Machine-learning estimates, not calculations

Task: estimate the surrogate HSE06 result for Ti_Hf-Cd_Hf in ordered Hf0.5Zr0.5O2 [Pc, #7] (an ordered alloy).
Answer: binding energy (positive if they attract) (Fermi level at mid-gap) 0.27 eV

Q: What does ML-predicted HSE06 give for Hf on Si's site next to interstitial Li in diamond cubic Si [Fd-3m]?
A: The binding energy (positive if they attract) (Fermi level at the valence band's top) is 0.18 eV.

Q: What does ML-estimated HSE06 give for Co_i-V_O in cubic Y2O3?
A: The binding energy (positive if they attract) (v_O(0) + Co_i(-1) → v_O–Co_i(-1)) is 0.86 eV.

Task: estimate the ML-estimated r²SCAN result for V_C-mediated Cr_C diffusion in 4H-SiC [P63mc, #186] (q=-1).
Answer: migration barrier 4.23 eV

Q: What does ML-estimated HSE06 give for Re_Sc-C_Sc in cubic Sc2O3 [Ia-3, #206] (remark: shallow levels aren't counted)?
A: The transition level above valence band (-3/-4) is 5.36 eV.

Task: estimate the surrogate HSE06 result for C on Ge's site next to interstitial Na in rutile GeO2 [P42/mnm].
Answer: binding energy (positive if they attract) (C_Ge(0) + Na_i(+1) → C_Ge–Na_i(+1)) 0.64 eV

Task: estimate the ML-estimated HSE06 result for As migration by the interstitial mechanism in In2O3 [Ia-3] (bixbyite, charge +1).
Answer: migration barrier 1.23 eV

Task: estimate the ML-predicted HSE06 result for C_i-Ge_Al in α-Al2O3 [R-3c, #167].
Answer: binding energy (positive if they attract) (Ge_Al(-1) + C_i(-2) → Ge_Al–C_i(-3)) 0.64 eV

Q: What does ML-predicted r²SCAN give for N diffusing interstitially in wurtzite ZnO [P63mc, #186] (q=-1)?
A: The migration barrier is 1.54 eV.

Task: estimate the ML-HSE06 result for F_i-Si_Sn in alpha-SnO [P4/nmm, #129].
Answer: binding energy (positive if they attract) (Si_Sn(0) + F_i(0) → Si_Sn–F_i(0)) 0.37 eV

Q: What does ML-estimated HSE06 give for Li_i-F_i in Ge-I?
A: The binding energy (positive if they attract) (F_i(-1) + Li_i(+1) → F_i–Li_i(0)) is 0.55 eV.

Task: estimate the ML-predicted HSE06 result for F_As-B_Ga in zincblende GaAs [F-43m, #216].
Answer: binding energy (positive if they attract) (B_Ga(0) + F_As(+2) → B_Ga–F_As(+2)) 0.35 eV

Q: What does ML-HSE06 give for Lu_Hf-Hf_O in monoclinic HfO2?
A: The binding energy (positive if they attract) (between neutral defects) is 4.05 eV.

Task: estimate the surrogate HSE06 result for Ca on In's site next to Hf on In's site in CuAu-I ordered InGaAs2 [P-4m2] (an ordered alloy).
Answer: binding energy (positive if they attract) (Fermi level at the conduction band's bottom) 0.28 eV

Task: estimate the ML-HSE06 result for Ga on As's site next to In on B's site in cubic BAs [F-43m].
Answer: binding energy (positive if they attract) (Fermi level at the conduction band's bottom) -0.08 eV

Task: estimate the estimated HSE06 result for V_N-Zn_Si in sinoite (Si2N2O).
Answer: binding energy (positive if they attract) (between neutral defects) 4.83 eV

Q: What does ML-HSE06 give for Mg on Ga's site next to Mn on Ga's site in beta-Ga2O3 [C2/m]?
A: The binding energy (positive if they attract) (Fermi level at the conduction band's bottom) is -0.47 eV.

Task: estimate the surrogate HSE06 result for O_i-Be_i in α-quartz SiO2 [P3221, #154] (remark: shallow levels aren't counted).
Answer: transition level above valence band (+1/0) 3.59 eV

Task: estimate the surrogate HSE06 result for Nb_Cu-N_O in Cu2O [Pn-3m, #224].
Answer: binding energy (positive if they attract) (between neutral defects) 1.99 eV

Q: What does ML-HSE06 give for Mn migration by the interstitial mechanism in GaN [P63mc] (wurtzite, charge +1)?
A: The migration barrier is 1.18 eV.

Q: What does ML-predicted HSE06 give for Si_C-B_C in C [Fd-3m, #227] (remark: shallow levels aren't counted)?
A: The transition level above valence band (0/-1) is 1.66 eV.

Q: What does ML-predicted HSE06 give for Cu_i-La_W in 2H-WSe2?
A: The binding energy (positive if they attract) (Fermi level at the valence band's top) is 0.28 eV.

Q: What does ML-HSE06 give for V_N-Nb_Si in beta-Si3N4 [P63/m, #176] (remark: shallow levels aren't counted)?
A: The transition level above valence band (-1/-2) is 4.39 eV.

Task: estimate the ML-estimated r²SCAN result for V_Pt-mediated Pd_Pt diffusion in fcc Pt [Fm-3m, #225].
Answer: migration barrier 1.43 eV

Q: What does ML-predicted HSE06 give for Nb_B-F_N in h-BN (remark: shallow levels aren't counted)?
A: The transition level above valence band (-1/-2) is 5.13 eV.

Task: estimate the surrogate r²SCAN result for V_Si-mediated I_Si diffusion in fluorite-type NiSi2 [Fm-3m, #225].
Answer: migration barrier 1.93 eV

Task: estimate the ML-predicted HSE06 result for Ti_Zn-Si_Zn in ZnGaInO4 [P2/m, #10] (an ordered alloy) (remark: shallow levels aren't counted).
Answer: transition level above valence band (+4/+2) 2.89 eV

Q: What does surrogate HSE06 give for S_O-F_O in monoclinic ZrO2 [P21/c, #14]?
A: The binding energy (positive if they attract) (F_O(+1) + S_O(+4) → F_O–S_O(+5)) is -0.39 eV.

Q: What does surrogate HSE06 give for Re_W-B_W in tungstenite (WS2) [P63/mmc, #194] (remark: shallow levels aren't counted)?
A: The transition level above valence band (0/-1) is 0.13 eV.

Task: estimate the ML-estimated HSE06 result for interstitial Cl next to interstitial Li in anatase TiO2 [I41/amd].
Answer: binding energy (positive if they attract) (Cl_i(+1) + Li_i(+1) → Cl_i–Li_i(+2)) 0.11 eV

Task: estimate the ML-estimated HSE06 result for H_i-La_Sn in rutile SnO2 [P42/mnm, #136].
Answer: binding energy (positive if they attract) (Fermi level at mid-gap) 0.79 eV

Task: estimate the ML-HSE06 result for Sb_Al-B_Al in 2H-AlN.
Answer: binding energy (positive if they attract) (B_Al(0) + Sb_Al(0) → B_Al–Sb_Al(0)) 0.71 eV